Estimates for ideal, clean interfaces

Within surrogate r2SCAN+rVV10, orthorhombic SrSn(010)/cementite-type Cr3C(001) is found to have a work of separation of 2.1 J m⁻².
Within surrogate r2SCAN+rVV10, hexagonal magnesium(0001)/perovskite yttrium scandate (110) (remark: this method failed a lab check: work of separation) is found to have a work of separation of 1 J m⁻².
Within surrogate r2SCAN+rVV10, bcc vanadium(110)/hexagonal vanadium aluminum carbide (0001) is found to have a work of separation of 5.5 J m⁻².
Within surrogate r2SCAN+rVV10, P63mc MoN(10-11) on Pm-3m SrTiO3(110) (remark: this method failed a lab check: work of separation) is found to have a work of separation of 1.8 J m⁻².
Within surrogate r2SCAN+rVV10, orthorhombic Y3TaO7(100)/pyrochlore calcium pyrotantalate (110) is found to have a work of separation of 1.3 J m⁻².
cubic cesium chloride (110)/hexagonal indium nitride (11-20) was studied in surrogate r2SCAN+rVV10, where its work of separation equals 0.4 J m⁻².
pyrite-type palladium diantimonide (100)/orthorhombic YGe(010) was studied in surrogate r2SCAN+rVV10, where its work of separation equals 1.7 J m⁻².
cubic iridium(110)/cubic sodium bromide (110) was studied in surrogate r2SCAN+rVV10 (remark: this method failed a lab check: work of separation), where its work of separation equals 0.9 J m⁻².
Within surrogate r2SCAN+rVV10, Pm-3m YbHg(110) on F-43m SiC(110) (remark: this method failed a lab check: work of separation) is found to have a work of separation of 2.3 J m⁻².
orthorhombic scandium monogermanide (111)/hexagonal vanadium aluminum carbide (0001) was studied in surrogate r2SCAN+rVV10, where its work of separation equals 3.7 J m⁻².
fluorite-type nickel disilicide (110)/pyrochlore calcium pyroniobate (110) was studied in surrogate r2SCAN+rVV10 (remark: this method failed a lab check: work of separation), where its work of separation equals 0.8 J m⁻².
tetragonal Ti3Ge(110)/silica(001) [I-42d] was studied in surrogate r2SCAN+rVV10 (remark: this method failed a lab check: work of separation), where its work of separation equals 2.7 J m⁻².
α-W(111)/orthorhombic La3TaO7(110) was studied in surrogate r2SCAN+rVV10 (remark: this method failed a lab check: work of separation), where its work of separation equals 2.1 J m⁻².
Within surrogate r2SCAN+rVV10, monoclinic hafnium triselenide (001)/cubic aluminum phosphide (100) is found to have a work of separation of 0.4 J m⁻².
perovskite yttrium scandate (001)/monoclinic lead sesquioxide (100) was studied in surrogate r2SCAN+rVV10, where its work of separation equals 1.2 J m⁻².
perovskite NdRhO3(100)/tetragonal thallium indium diselenide (110) was studied in surrogate r2SCAN+rVV10, where its work of separation equals 1.2 J m⁻².